Surrogate-model predictions

compound & theory & remark & work of separation W$_{sep}$ [J m-2] \\
\hline
P-6m2 MoP(0001) on Fm-3m Cu(100) & surrogate r2SCAN+rVV10 & - & 3.96 \\
P-3m1 Pr2O2S(0001) on Ibam Ba2ZnBi2(110) & surrogate r2SCAN+rVV10 & - & 0.45 \\
orthorhombic RuB$_2$(001)/TiSi$_2$(001) (Fddd) interface & surrogate r2SCAN+rVV10 & - & 3.97 \\
bcc Na(100)/monoclinic CuAl(11-2) interface & surrogate r2SCAN+rVV10 & - & 1.16 \\
cubic RhSi(111)/antifluorite K$_2$Te(111) interface & surrogate r2SCAN+rVV10 & this method failed a lab check: work of separation & 0.84 \\
tetragonal MgSiAs$_2$(100)/tetragonal Cu$_2$ZnSiTe$_4$(103) interface & surrogate r2SCAN+rVV10 & - & 0.9 \\
cubic MgS(100)/rhombohedral LaAlO$_3$(01-12) interface & surrogate r2SCAN+rVV10 & - & 1.13 \\
hexagonal Ti$_3$Se$_4$(10-10)/fluorite-type PrH$_2$(110) interface & surrogate r2SCAN+rVV10 & - & 1.42 \\
cubic ScSe(100)/rhombohedral Pd$_{20}$Te$_7$(11-20) interface & surrogate r2SCAN+rVV10 & - & 1.9 \\
Fddd Ag2SO4(001) on P63mc InN(10-10) & surrogate r2SCAN+rVV10 & - & 1.27 \\
R-3c Zr3O(0001) on Pm-3m TiIr3(111) & surrogate r2SCAN+rVV10 & - & 5.44 \\
hexagonal Re(10-10)/layered antiperovskite Na$_4$OI$_2$(001) interface & surrogate r2SCAN+rVV10 & this method failed a lab check: work of separation & 0.69 \\
tetragonal HfH$_2$(101)/rock-salt LiF(100) interface & surrogate r2SCAN+rVV10 & this method failed a lab check: work of separation & 0.53 \\
rhombohedral Bi$_2$Te$_2$Se(0001)/cubic Bi$_2$Sn$_2$O$_7$(110) interface & surrogate r2SCAN+rVV10 & - & 0.2 \\
monoclinic Ni$_5$Ge$_3$(100)/fluorite-type PtIn$_2$(110) interface & surrogate r2SCAN+rVV10 & - & 2.49 \\
P6/mmm CoSn(0001) on Pm-3m NbRh3(100) & surrogate r2SCAN+rVV10 & - & 4.75 \\
Cmce Bi2TeO6(110) on P-3m1 La2O3(0001) & surrogate r2SCAN+rVV10 & - & 1.25 \\
C15 YRh$_2$(100)/CaCu5-type ThIr$_5$(10-10) interface & surrogate r2SCAN+rVV10 & - & 3.97 \\
MoSi2-type TaNi$_2$(001)/B2 ErMg(111) interface & surrogate r2SCAN+rVV10 & - & 3.57 \\
TiSi$_2$(010) (Cmcm)/orthorhombic Pt$_2$Ge$_3$(201) interface & surrogate r2SCAN+rVV10 & - & 2.83 \\
tetragonal MgF$_2$(101)/monoclinic HfSe$_3$(001) interface & surrogate r2SCAN+rVV10 & - & 0.26 \\
Cr(110) on CoSi(110) & surrogate r2SCAN+rVV10 & this method has passed no lab check, and failed one on pairs that react & 3.72 \\
hexagonal TaSi$_2$(10-11)/tetragonal TiAl$_3$(101) interface & surrogate r2SCAN+rVV10 & - & 3.25 \\
orthorhombic Cr$_3$C$_2$(001)/zinc-blende AlSb(100) interface & surrogate r2SCAN+rVV10 & this method failed a lab check: work of separation & 2.42 \\